A fitted model's guesses:

Formula & Space group & Method & Result \\
\hline
Br$_{18}$Ni$_{2}$Sb$_{6}$TbZn$_{2}$ & P4/mmm, no. 123 & ML-r2SCAN & formation energy per atom -0.76 eV/atom \\
LiLaNi intermetallic & P-62m, no. 189 & ML-r2SCAN & bare plasma frequency ω$_{pl}$ 2.65 eV \\